# Neural-network predictions for possibly hypothetical materials

[an ML model of a dielectric-dependent hybrid with spin–orbit coupling] SrSnO3/SrTi0.25Sn0.75O3 heterostructure, (001) orientation, at the in-plane lattice constant of Sr0.5Pb0.5Hf0.5Sn0.5O3 (remark: this method failed a lab check): VBM of SrSnO3 relative to SrSn0.75Ti0.25O3 = -0.25 eV
[an ML model of a dielectric-dependent hybrid with spin–orbit coupling] PbZrO3/KNbO3 heterostructure, (001) orientation, at the in-plane lattice constant of Ba0.5Pb0.5Hf0.5Ti0.5O3 (remark: this method failed a lab check): VBM of PbZrO3 relative to KNbO3 = 0.63 eV
[an ML model of a dielectric-dependent hybrid with spin–orbit coupling] Ba0.5Sr0.5Sn0.25Ti0.75O3/Ba0.5Pb0.5Sn0.25Ti0.75O3 heterostructure, (001) orientation, at the in-plane lattice constant of La0.5Bi0.5Al0.75Sc0.25O3 (remark: this method failed a lab check): VBM of Ba0.5Sr0.5Sn0.25Ti0.75O3 relative to Ba0.5Pb0.5Sn0.25Ti0.75O3 = -0.91 eV
[an ML model of a dielectric-dependent hybrid with spin–orbit coupling] La0.5Bi0.5Al0.75Sc0.25O3/NaSbO3 heterostructure, (001) orientation, at the in-plane lattice constant of BaTiO3 (remark: this method failed a lab check): VBM of La0.5Bi0.5Al0.75Sc0.25O3 relative to NaSbO3 = 0.85 eV
[an ML model of a dielectric-dependent hybrid with spin–orbit coupling] SrHf0.75Ti0.25O3/KTaO3 on PrScO3(001) (remark: this method failed a lab check): VBM of SrHf0.75Ti0.25O3 relative to KTaO3 = -0.19 eV
[an ML model of a dielectric-dependent hybrid with spin–orbit coupling] SrTi0.5Zr0.5O3/SrHfO3 heterostructure, (001) orientation, at the in-plane lattice constant of LaGaO3 (remark: this method failed a lab check): VBM of SrZr0.5Ti0.5O3 relative to SrHfO3 = 0.24 eV
[an ML model of a dielectric-dependent hybrid with spin–orbit coupling] SrGeO3/KNbO3 heterostructure, (001) orientation, at the in-plane lattice constant of SrTiO3 (remark: this method failed a lab check): VBM of SrGeO3 relative to KNbO3 = 0.21 eV
[an ML model of a dielectric-dependent hybrid with spin–orbit coupling] β-In0.5Al0.5GaO3/β-Al0.25In0.5Ga1.25O3 heterostructure, (010) orientation, at the in-plane lattice constant of β-Lu2O3 (remark: this method failed a lab check): VBM of β-Al0.5In0.5GaO3 relative to β-Al0.25In0.5Ga1.25O3 = 0.06 eV
[an ML model of a dielectric-dependent hybrid with spin–orbit coupling] NaNbO3/Ca0.5Pb0.5SnO3 on NdScO3(001) (remark: this method failed a lab check): VBM of NaNbO3 relative to Ca0.5Pb0.5SnO3 = -0.58 eV
[an ML model of a dielectric-dependent hybrid with spin–orbit coupling] BaSnO3/Pb0.5Ba0.5HfO3 heterostructure, (001) orientation, at the in-plane lattice constant of PbHfO3 (remark: this method failed a lab check): VBM of BaSnO3 relative to Ba0.5Pb0.5HfO3 = -0.98 eV
[an ML model of a dielectric-dependent hybrid with spin–orbit coupling] β-Al1.25Ga0.75O3/β-Al1.5In0.5O3 on β-Al0.75In0.5Ga0.75O3(010) (remark: this method failed a lab check): VBM of β-Al1.25Ga0.75O3 relative to β-Al1.5In0.5O3 = 0.20 eV
[an ML model of a dielectric-dependent hybrid with spin–orbit coupling] Pb0.5Ca0.5GeO3/NaSb0.5Nb0.5O3 heterostructure, (001) orientation, at the in-plane lattice constant of NaTa0.25Sb0.75O3 (remark: this method failed a lab check): VBM of Ca0.5Pb0.5GeO3 relative to NaNb0.5Sb0.5O3 = 1.63 eV